Learned estimates of DFT results (not first-principles results):

Calculations on MoSi2 (110)/monolayer ZrSe2 with ML-r2SCAN+rVV10 with HSE06 band edges (remark: this method failed a lab check) yield an electron Schottky barrier of 0.3 eV.
Calculations on Cd (10-10)/monolayer GaTe with ML-r2SCAN+rVV10 with HSE06 band edges (remark: this method failed a lab check) yield an electron Schottky barrier of 0.5 eV.
Calculations on VS2/monolayer MoS2 with ML-r2SCAN+rVV10 with HSE06 band edges (remark: this method failed a lab check) yield an electron Schottky barrier of 1.3 eV.
Calculations on Ir (111)/monolayer ZrNCl with ML-r2SCAN+rVV10 with HSE06 band edges (remark: this method failed a lab check) yield an electron Schottky barrier of 0.5 eV.
Calculations on monolayer Bi2Se3 on VTe2 with ML-r2SCAN+rVV10 with HSE06 band edges (remark: this method failed a lab check) yield an electron Schottky barrier of -0.4 eV.
With ML-r2SCAN+rVV10 with HSE06 band edges, we obtain for monolayer Sb2Te3 on CoSi2(110) (remark: this method failed a lab check) an electron Schottky barrier of -0.1 eV.
With ML-r2SCAN+rVV10 with HSE06 band edges, we obtain for Td-MoTe2/monolayer InSe (remark: this method failed a lab check) an electron Schottky barrier of 0.7 eV.
Calculations on Sc (10-10)/monolayer ZrS3 with ML-r2SCAN+rVV10 with HSE06 band edges (remark: this method failed a lab check) yield an electron Schottky barrier of 0.0 eV.
With ML-r2SCAN+rVV10 with HSE06 band edges, we obtain for Ni (100)/monolayer HfS2 (remark: this method failed a lab check) an electron Schottky barrier of 0.4 eV.
Calculations on monolayer PbI2 on TiN(110) with ML-r2SCAN+rVV10 with HSE06 band edges (remark: this method failed a lab check) yield an electron Schottky barrier of 0.6 eV.
Calculations on Fe (110)/monolayer TiS3 with ML-r2SCAN+rVV10 with HSE06 band edges (remark: this method failed a lab check) yield an electron Schottky barrier of 0.1 eV.
With ML-r2SCAN+rVV10 with HSE06 band edges, we obtain for HfSiS/monolayer InSe (remark: this method failed a lab check) an electron Schottky barrier of 0.6 eV.